Surrogate-model predictions

- m-ZrO2, Ge_Zr-Ag_Zr: ML-HSE06 (remark: shallow levels aren't counted) (−/2−) defect level above the top of the valence band 1.85 eV